Neural-network predictions for possibly hypothetical materials (not calculations):

Calculations on Pt2VO3 (P-1) with ML-r²SCAN+U yield an enthalpy of formation of -1.38 eV per atom. With ML-r2SCAN, we obtain for B36CSi9Tm2 (Cm) an average electron effective mass of 0.60 m0. Calculations on GaLaN3Y (P-3c1) with ML-r2SCAN yield a predicted energy band gap of 1.52 eV. Calculations on AlCu2NiSe4 (I-4) with ML-r2SCAN (remark: without LO-TO splitting) yield a highest Γ-point phonon frequency of 343 cm⁻¹. Calculations on MoO4Zr (I41/amd) with ML-r²SCAN+U yield a predicted energy band gap of 2.57 eV. With ML-r2SCAN, we obtain for Fe2Mg26Mo2NbTi8 (Pc) an unscreened plasma frequency of 2.05 eV. Calculations on the (100) surface of MgHfN2 (Fd-3m) with ML-r2SCAN yield a valence band maximum below the vacuum level of 4.18 eV. Calculations on bilayer CaHI with ML-r²SCAN+rVV10 (remark: this method failed a lab check) yield a work of separation of 0.229 J m⁻². With ML-HSEsol, we obtain for Cl48K7P8Rb16Tl (P-3m1) a predicted energy band gap of 2.91 eV. Calculations on Pnma CuSbS2(001) on R-3 CaSnO3(01-12) with ML-r²SCAN+rVV10 with HSE06 band edges yield a VBO (CuSbS2 relative to CaSnO3) of 2.50 eV. Calculations on Ac6O12W (R-3) with ML-DD-r²SCANH with spin-orbit coupling yield a predicted energy band gap of 5.19 eV. With ML-r2SCAN, we obtain for CuKS (Cmcm) a high-frequency dielectric constant ε_∞ (r2SCAN) of 3.92.